# Output of a DFT surrogate for possibly hypothetical materials (not calculations)

According to ML-r2SCAN+rVV10, Cs3U3Ag3Te9Mo2Se8 [P21] has a conduction-band effective mass of 6.0 m₀.
At the ML-r2SCAN level, K₃O₆Te₂Tl [P3̄, no. 147] shows a conduction-band effective mass of 0.96 m₀.